formula  symmetry  theory  result
AuAc2Rb3S4  No. 10  ML-r2SCAN, averaged at 300 K, over all directions  mean hole mass 1.4 mₑ
Ba2MoO5  P1  ML-r2SCAN  hole mass 9 m_e
BaCo2(AsO4)2·H2O  No. 5  ML-r2SCAN+U  hole mass 11 m_e
K5Sc3In3Ag5F28  P31  ML-r2SCAN  hole mass 36 m_e
C12H6F2N2O4Zn  No. 43  ML-r2SCAN+rVV10  hole mass 11 m_e
Ba3SrPt8O20  P-1  ML-r2SCAN  hole mass 4 m_e
PaSc2Rb2O6  No. 10  ML-r2SCAN+rVV10  hole mass 21 m_e
C10H21F2N3OPt  P-1  ML-r2SCAN+rVV10  hole mass 15 m_e
C10H12Br10O8  P-1  ML-r2SCAN+rVV10  hole mass 6 m_e
AlAuTe2  No. 72  ML-r2SCAN+rVV10  hole mass 0.4 m_e
LaTeI  P-62c  ML-r2SCAN+rVV10  hole mass 0.9 m_e
Si10H10F2N2O4  P21  ML-r2SCAN+rVV10  hole mass 2.4 m_e
MoCrK2F6  No. 225  ML-r2SCAN+U  hole mass 6 m_e
AlNbO4  No. 141  ML-r2SCAN  hole mass 2.1 m_e
Bi3SnAg5SrS10  No. 137  ML-r2SCAN+rVV10  hole mass 0.5 m_e
Sr2InGaS5  Cmc21  ML-r2SCAN  hole mass 1.7 m_e
SrMnCl6  C2/c  ML-r2SCAN+U+rVV10  hole mass 4 m_e
K3AuSi4  Pmmn  ML-r2SCAN  hole mass 0.5 m_e
Gd3Ba3Sb2O8F5  No. 139  ML-r2SCAN  hole mass 0.9 m_e
Sn3SrBr8  No. 166  ML-r2SCAN+rVV10  hole mass 1.4 m_e
VCs3S4  No. 62  ML-r2SCAN+rVV10  hole mass 4 m_e
Zn3NF3  No. 221  ML-r2SCAN  hole mass 0.9 m_e
SnMgLa2Se5  No. 36  ML-r2SCAN+rVV10  hole mass 0.7 m_e
RbTlAl2Te4  I422  ML-r2SCAN+rVV10  hole mass 0.8 m_e